Estimates, from a fitted model

For each compound: ML-estimated highest phonon frequency [THz]; ML-estimated enthalpy of formation [eV per atom]; ML-estimated melting point T_m [K]; ML-estimated bulk modulus [gigapascals]
Si0.93Al0.07O1.984H0.019: 37, -3.1, 1509, 71
Ni2Si0.97Sn0.03O4: 27, -2.1, 1968, 200
Fe4O13Si2Ta2: 30, -2.5, 1687, 140
AuBiTe: 4.3, -0.12, 843, 38
In2Se2.64Te0.36 [P61]: 7.0, -0.61, 1122, 26
CaMg0.94Pb0.06GeO4: 24, -2.8, 1806, 90
ErCo2As2: 8.9, -0.73, 1669, 110
BaLiN: 19, -0.57, 1065, 43
ordered K1.5Li0.5CrSe4: 12, -0.9, 838, 17
BiGdO3: 18, -2.5, 1687, 90
Ge2La: 6.8, -0.71, 1536, 71
HfO9Re2: 31, -2.2, 1288, 51
BrCdS: 11, -0.75, 848, 28
O8Re2Sr [P31m]: 30, -2.0, 895, 25
SiS0.8Se1.2: 17, -0.71, 930, 15
Sr2MgSO6: 29, -2.8, 1712, 120
Ge2Mg: 8.0, -0.12, 896, 54
I9In2Rb3: 5.1, -1.1, 637, 11
As2GeNa2: 8.8, -0.38, 891, 27
Eu2OCl2: 9.3, -3.0, 1365, 46
PAs2BiO8 [I41/amd]: 32, -1.7, 1089, 76
Sr2Fe0.8Co0.2TeO6: 23, -2.3, 1749, 150
Sr4MgAl3Sn3H7: 37, -0.43, 932, 40
AgCuN2: 31, 0.56, 791, 70